Estimates from a network trained on simulations for real and hypothetical materials.

compound, space group, theory, adsorption energy of OH by RPBE [eV]
Zn6ZrNi5(001), "Cmmm, orthorhombic", ML-RPBE, -0.84